Formula & Method & Remark & Ideal work of separation (W_sep) [J/m2] \\
\hline
TiO₂(101) (rutile type) with a Na(110) overlayer & ML-r2SCAN+rVV10 & this method failed a lab check & 1.2 \\
β-YF3-type YF₃(010) with an Ir(001) overlayer & ML-r2SCAN+rVV10 & this method failed a lab check & 0.5 \\
Cr(110) on VSi2(11−21) (C40 structure) & ML-r2SCAN+rVV10 & this method failed a lab check & 4.1 \\
WC-terminated ζ-Fe2N-type W₂C(110) with a Ru(0001) overlayer & ML-r2SCAN+rVV10 & this method failed a lab check & 5.0 \\
Co(0001) on NiGe(011) (MnP structure) & ML-r2SCAN+rVV10 & this method failed a lab check & 2.9 \\
N-terminated TaN(11−21) (ε-TaN type) with a Sc(0001) overlayer & ML-r2SCAN+rVV10 & this method failed a lab check & 4.3 \\
Co-terminated FeSi-type CoSi(111) with a Ga(010) overlayer & ML-r2SCAN+rVV10 & this method failed a lab check & 2.5 \\
In(101) on LiCl(001) (rock salt structure) & ML-r2SCAN+rVV10 & this method failed a lab check & 0.2 \\